Approximate values from a learned model for possibly hypothetical materials:

compound  symmetry  functional  average elastic wave velocity v$_{m}$ [km/s]
triclinic C$_{4}$H$_{5}$FO$_{4}$S$_{2}$  P1, no. 1  ML-r2SCAN+rVV10  2.15